Properties predicted by machine learning for real and hypothetical materials (not calculations).

Within ML-r2SCAN+rVV10, TiAl(101) on MgTiO3(0001) (ilmenite structure) (remark: this method failed a lab check) is found to have an interfacial cleavage energy of 1.47 J/m2.

Y₂O₃ (110) (bixbyite structure) covered by Cd (0001) was studied in ML-r2SCAN+rVV10 (remark: this method failed a lab check), where its interfacial cleavage energy equals 0.81 J/m2.

Within ML-r2SCAN+rVV10, Pd(001) on Li3PO4(010) (lithiophosphate structure) (remark: this method failed a lab check) is found to have an interfacial cleavage energy of 0.76 J/m2.

Within ML-r2SCAN+rVV10, BaF₂ (111) (fluorite structure) covered by Zn (0001) (remark: this method failed a lab check) is found to have an interfacial cleavage energy of 0.39 J/m2.